GaSb(110) (F4̄3m) covered by YSi₂(001) (I4₁/amd) | ML-r²SCAN+rVV10 (remark: this method failed a lab check) | ideal work of separation (W_sep) 0.9 J/m2